Surrogate-model predictions

| Formula | Symmetry | System | Functional | Remark | Result |
|---|---|---|---|---|---|
| monoclinic ZrO<sub>2</sub> | - | Cl atom occupying an O lattice site adjacent to a Sn atom occupying a Zr lattice site | estimated HSE06 hybrid DFT | - | complex binding energy (neutral defects, energy released on pairing) 1.14 eV |
| quartz-type GeO<sub>2</sub> | - | C atom occupying a Ge lattice site adjacent to interstitial Mn | ML-estimated HSE06 hybrid DFT | - | complex binding energy (E<sub>F</sub> = E<sub>v</sub> + E<sub>g</sub>/2, energy released on pairing) 1.28 eV |
| c-BAs | - | Ga atom occupying a B lattice site adjacent to a Si atom occupying an As lattice site | estimated HSE06 hybrid DFT | - | complex binding energy (Ga<sub>B</sub><sup>0</sup> + Si<sub>As</sub><sup>-</sup> + h⁺ → (Ga<sub>B</sub>–Si<sub>As</sub>)<sup>0</sup>, energy released on pairing) 0.05 eV |
| cubic Y<sub>2</sub>O<sub>3</sub> | Ia-3, No. 206 | Y-site vacancy adjacent to interstitial Cl | ML-HSE06 hybrid DFT | shallow levels aren't counted | (2-/3-) level relative to the valence band maximum 3.48 eV |